According to ML-r2SCAN, amorphous iron-barium-silicon (77 at.% Fe, 17 at.% Ba and 6 at.% Si) (remark: a learned potential made the glass) has a ΔEf of 0.1 eV/atom. According to ML-r2SCAN, La2Ni4B3 [Pm, #6] has a bulk resistivity at room temperature of 94 μΩ·cm. According to ML-HSE06, Li on Mg's site in Cu2MgSiS4 [Pmn21] (remark: further charges may be stable) has an acceptor ionization energy (0/-) of 0.1 eV. According to ML-r2SCAN+rVV10, two-layer LaTe2S (remark: this method failed a lab check) has an energy per unit area required to separate the layers of 0.38 J m-2. According to ML-r2SCAN, B solute in Au at 750 K has a Gibbs energy of GB segregation of -0.2 eV. At the ML-r2SCAN level, a (001)-oriented surface of Cs2CrSe3 [C2/m, #12] shows a surface energy per unit area of 0.1 J m-2. At the ML-r2SCAN+rVV10 level, ZnSiN2 (100) [Pna2_1] on top of Nb3Ge (111) [Pm-3n] (remark: this method failed a lab check) shows a work per unit area to separate the interface into two free surfaces of 3.5 J m-2. According to ML-HSE06, Hf2SiTe2Mo4Pb6O26 [P2_1, #4] has a predicted bandgap energy of 2.9 eV. At the ML-r2SCAN+rVV10 with HSE06 band edges level, Y2MoO6 (110) [C2/c] covered by CoGa (110) [Pm-3m] (remark: this method failed a lab check) shows an Ec − EF at the interface of 0.5 eV. At the ML-r2SCAN+rVV10 level, BaGaAlSe4 [P4/nbm, #125] shows a modulus of rigidity of 19 GPa. According to ML-r2SCAN+rVV10 with HSE06 band edges, NiSi3P4 (102) [I-42m] covered by TiN (100) [Fm-3m] (remark: this method failed a lab check) has an Ec − EF at the interface of 0.7 eV. At the ML-r2SCAN level, a (100)-oriented surface of PtAlGe2P4 [I-4, #82] shows a surface energy per unit area of 0.8 J m-2.